Estimated by a model fitted to DFT

With surrogate r2SCAN, we obtain for arsenic migration by the vacancy mechanism in SiC (F-43m) (3C, on C's site, paired with a vacancy of C, charge +1) a migration barrier of 5.63 eV.